The standard ML-estimated dielectric constant of Ba5Ti2O9 is 23.4.
For LaNO4, the room-temperature ML-estimated dielectric constant is 9.8.